* Ta2CoSn3 (Cmmm): ML-DFT-PBEsol bulk resistivity at room temperature 42 μΩ·cm